Estimated by a model fitted to DFT

1. α-Al2O3, Mg in place of one Al atom paired with substitutional Na on the Al sublattice: estimated HSE06 binding energy for E_F pinned at the valence band's top 0.61 eV
2. monoclinic HfO2, substitutional Lu on the Hf site in the first coordination shell of one O atom in an interstitial position: surrogate HSE06 binding energy (positive if they attract) (Lu_Hf(-1) + O_i(+2) → Lu_Hf–O_i(+1)) 0.91 eV